ML-r2SCAN with HSE06 band edges predicts that Mg replacing Cu in CaCu₂S₂ [No. 164] (remark: further charges may be stable) has a (0/+1) level relative to the valence band maximum of 2.43 eV. ML-r2SCAN+rVV10 predicts that Rb₄P₂Se₉ [No. 15] has a shear modulus G of 7.2 GPa. an ML model of the study of a defect (r2SCAN, against HSE06's band edges) gives H in an interstitial position in CuGe₁₂Si₁₆P₃ [No. 1] (remark: further charges may be stable) a formation energy of the defect with the Fermi level at mid-gap, under growth conditions that favour it of 1.24 eV. ML-r2SCAN gives the interchange of one Cr atom and one La atom in La₃CrS₆ [No. 58] (charge: 0) a ΔE for site exchange of a nearby atom pair of 3.46 eV. ML-r2SCAN gives a Ti₃Au/boron phosphide (001) Schottky junction a specific interface energy γi of 0.73 J/m2. ML-HSE06 gives (SiO₂)₀.₆₅₅(Sc₂O₃)₀.₁₄₉(MgO)₀.₁₉₅ glass (remark: a learned potential made the glass) a predicted bandgap energy with band tails included of 5.59 eV. ML-r2SCAN predicts that InTiPO₆ [No. 12] has a hole effective mass mh* of 3.2 m_0. ML-r2SCAN predicts that Tb2Au2In [P4/mbm] has a bulk elastic modulus of 89 GPa. ML-r2SCAN+rVV10 with HSE06 band edges predicts that C2/c LuNbO4(110) on C2221 Y3TaO7(010) has a valence-band offset (LuNbO₄ minus Y₃TaO₇) of -0.79 eV. ML-r2SCAN predicts that Dy₂PdGeO₆ [No. 15] (remark: 4f levels left out) has a predicted VBM–CBM gap of 1.77 eV. ML-r2SCAN gives Sc₃Al₅O₁₂ [No. 230] a clamped-ion permittivity ε∞ computed with the r2SCAN functional of 3.66. an ML model of a dielectric-dependent hybrid+SOC predicts that the junction between SrTi₀.₅Hf₀.₅O₃ and silver niobate on a (001) Ba₀.₅Ca₀.₅TiO₃ substrate (remark: this method failed a lab check) has a valence-band offset (SrHf₀.₅Ti₀.₅O₃ minus AgNbO₃) of -1.09 eV. ML-r2SCAN+rVV10 gives HgCd₂S₃ [No. 36] a shear modulus G of 14.8 GPa. ML-r2SCAN gives Ni₃Ga₂As [No. 129] a bulk elastic modulus of 127 GPa. ML-PBEsol+U predicts that Yb₂Ru₂O₇ [No. 227] (remark: without LO-TO splitting) has an ω_max(Γ) of 703 1/cm. ML-r2SCAN+rVV10 with HSE06 band edges gives Mg replacing Al in CuHg₂AlSe₄ [No. 82] (remark: further charges may be stable) a (-1/0) level relative to the valence band maximum of 0.02 eV. ML-r2SCAN gives BaLa₂Zn₃ [No. 123] a bulk elastic modulus of 37.1 GPa. ML-r2SCAN gives Zn₃Si₃Ag₆Ge₆Sb₁₂Se₈ [No. 121] a clamped-ion permittivity ε∞ computed with the r2SCAN functional of 15.6. ML-TASK predicts that C₁₄H₁₁NO₄S [No. 2] has a predicted VBM–CBM gap of 3.24 eV. ML-r2SCAN gives SiSbAs [No. 55] (temperature: 300) an isotope-pure κph at room temperature, averaged over directions (BTE, r2SCAN) of 10.6 W/(m K). ML-r2SCAN+rVV10 predicts that the platinum(100)/1L-InSe contact has a work per unit area to rigidly separate the interface of 1.39 J/m2. ML-r2SCAN predicts that Ga₂O₃–La₂O₃ glass (63 mol% Ga₂O₃, 37 mol% La₂O₃) (remark: a learned potential made the glass) has a dielectric constant κ (static) of 16.4. ML-r2SCAN+rVV10 predicts that Ca8Sc3Mn2Rh3 [P4/nmm] has a ΔEf of -0.25 eV/atom. ML-r2SCAN+U gives C₄H₈O₈V [No. 41] a CBM effective mass of 11.3 m_0. ML-r2SCAN+rVV10 with HSE06 band edges gives Bi(0001) on NaTaO3(010) (orthorhombic perovskite structure) a Schottky barrier Φn of 1.12 eV. ML-r2SCAN predicts that MgMn4GaC2 [P-6m2] has a bare plasma frequency ωpl of 2.33 eV. ML-r2SCAN+rVV10 predicts that Ta₂CBi₂ [No. 166] has a bulk elastic modulus of 67 GPa. ML-r2SCAN+rVV10 gives Al₀.₇₄Bi₀.₂₆O₀.₇₂N₀.₅₂ glass (remark: a learned potential made the glass) a formation energy E_f of -2.00 eV/atom. ML-GW (G0W0 from r2SCAN) gives CeOBr [No. 14] a predicted VBM–CBM gap of 3.10 eV. ML-r2SCAN gives ZnH₄As₂O₈ [No. 43] a ΔEf of -1.25 eV/atom. an ML model of an optimally tuned hybrid with spin-orbit coupling predicts that Ca₆Zr₂B₁₁O₂₀F₁₃ [No. 2] has a predicted VBM–CBM gap of 8.96 eV. ML-r2SCAN with HSE06's shift predicts that (TiO₂)₀.₆₀₁(Y₂O₃)₀.₂₁(Nb₂O₅)₀.₁₁₂(Bi₂O₃)₀.₀₇₇ glass (remark: a learned potential made the glass; this method failed a lab check) has a predicted optical band gap Eg from the Tauc plot of 4.05 eV.